Surrogate-model predictions

We ran ML-predicted r²SCAN+rVV10 on an α-Pt₂Si(101)/NaCl-type ThSe(100) junction and found that its ideal work of separation (W_sep) is 2.37 J m⁻². When Im-3m Na(111) on Fddd Ag2SeO4(001) is calculated with ML-predicted r²SCAN+rVV10 (remark: this method failed a lab check: work of separation), the ideal work of separation (W_sep) is 1.35 J m⁻². We ran ML-predicted r²SCAN+rVV10 on a cubic BaNbO₃(100)/orthorhombic CaAg(001) junction and found that its ideal work of separation (W_sep) is 1.58 J m⁻². When a tetragonal YB₄(100)/hexagonal Ti(101̄1) junction is calculated with ML-predicted r²SCAN+rVV10, the ideal work of separation (W_sep) is 3.55 J m⁻². When F-43m BP(110) on Pnma Ca3SiO(100) is calculated with ML-predicted r²SCAN+rVV10, the ideal work of separation (W_sep) is 1.21 J m⁻². When a CsCl-type NdZn(100)/hexagonal Ru(101̄1) junction is calculated with ML-predicted r²SCAN+rVV10, the ideal work of separation (W_sep) is 3.97 J m⁻². When an α-Pt₂Si(100)/Ruddlesden-Popper Ca₃Ti₂O₇(100) junction is calculated with ML-predicted r²SCAN+rVV10 (remark: this method failed a lab check: work of separation), the ideal work of separation (W_sep) is 1.39 J m⁻². When an orthorhombic Sr₂Si(001)/cubic LiCl(100) junction is calculated with ML-predicted r²SCAN+rVV10, the ideal work of separation (W_sep) is 0.4 J m⁻². We ran ML-predicted r²SCAN+rVV10 on a tetragonal SrWO₄(101)/tetragonal ZnGeAs₂(101) junction and found that its ideal work of separation (W_sep) is 0.43 J m⁻². When Fd-3m Ti2C(100) on R-3m NaRhO2(10-14) is calculated with ML-predicted r²SCAN+rVV10 (remark: this method failed a lab check: work of separation), the ideal work of separation (W_sep) is 4.13 J m⁻². We ran ML-predicted r²SCAN+rVV10 on Pm-3m LaMg(110) on Pm-3m VIr3(100) and found that its ideal work of separation (W_sep) is 3.89 J m⁻². When a tetragonal TiGa₃(001)/α-Li₃N(101̄0) junction is calculated with ML-predicted r²SCAN+rVV10 (remark: this method failed a lab check: work of separation), the ideal work of separation (W_sep) is 1.98 J m⁻². We ran ML-predicted r²SCAN+rVV10 on an orthorhombic V₂C(110)/γ′-Cu₃Al(100) junction and found that its ideal work of separation (W_sep) is 3.63 J m⁻². When the interface between Na(110) and 4H-type SiC(101̄0) is calculated with ML-predicted r²SCAN+rVV10 (remark: this method failed its lab check), the separation work is 1.62 J m⁻². When P63/mmc Mg(0001) on Pm-3m RuAl(110) is calculated with ML-predicted r²SCAN+rVV10, the ideal work of separation (W_sep) is 2.74 J m⁻². When Cmc21 Si2N2O(100) on R-3c NaNO3(10-11) is calculated with ML-predicted r²SCAN+rVV10, the ideal work of separation (W_sep) is 1.62 J m⁻². We ran ML-predicted r²SCAN+rVV10 on an orthorhombic Ir₂Si(001)/orthorhombic HfGeTe₄(010) junction (remark: this method failed a lab check: work of separation) and found that its ideal work of separation (W_sep) is 1.28 J m⁻². We ran ML-predicted r²SCAN+rVV10 on a trigonal Pd₃P₂S₈(0001)/orthorhombic CaSO₄(100) junction and found that its ideal work of separation (W_sep) is 0.15 J m⁻². We ran ML-predicted r²SCAN+rVV10 on a WC-type MoP(0001)/trigonal AlPO₄(0001) junction (remark: this method failed a lab check: work of separation) and found that its ideal work of separation (W_sep) is 2.19 J m⁻². We ran ML-predicted r²SCAN+rVV10 on P4/mmm MnPd(110) on F-43m CdS(111)A (remark: this method failed a lab check: work of separation) and found that its ideal work of separation (W_sep) is 1.36 J m⁻². When a cubic NbN(100)/B2 VTc(100) junction is calculated with ML-predicted r²SCAN+rVV10, the ideal work of separation (W_sep) is 5.77 J m⁻². When Fd-3m HfMo2(111) on R-3m Al4C3(0001) is calculated with ML-predicted r²SCAN+rVV10 (remark: this method failed a lab check: work of separation), the ideal work of separation (W_sep) is 2.41 J m⁻². When a rhombohedral BiAlO₃(112̄0)/hexagonal AlN(101̄0) junction is calculated with ML-predicted r²SCAN+rVV10, the ideal work of separation (W_sep) is 2.53 J m⁻². When a WC-type MoP(0001)/monoclinic Zn₂V₂O₇(021) junction is calculated with ML-predicted r²SCAN+rVV10 (remark: this method failed a lab check: work of separation), the ideal work of separation (W_sep) is 2.51 J m⁻².